Task: estimate the ML-DFT-r2SCAN result for Mg2Rh5InP2 (space group P4/mbm, #127).
Answer: estimated band gap 0.00 eV

Task: estimate the ML-r²SCAN+rVV10 result for the interface between Ta(110) and B-terminated ZrB2(0001) (remark: this method failed a lab check).
Answer: work of separation 6.59 J/m²